Surrogate-model predictions:

ML-r²SCAN+rVV10 gives AlInAg2Se4 (I-4, No. 82) an estimated volume deformation potential of the minimum direct band gap of -2.10 eV.
ML-r²SCAN predicts that Hg2CeF8 (I-42m, No. 121) has an estimated volume deformation potential of the minimum direct band gap of 0.01 eV.